Estimated by a model fitted to DFT

## α-quartz SiO2, fluorine interstitial paired with interstitial sodium
ML-predicted HSE06 results
remark: shallow levels aren't counted
0/-2 thermodynamic level below the CBM: 0.26 eV

## monoclinic HfO2, C_i interstitial paired with a manganese interstitial
ML-predicted HSE06 results
remark: shallow levels aren't counted
depth of the +5/+3 level below the CBM: 3.23 eV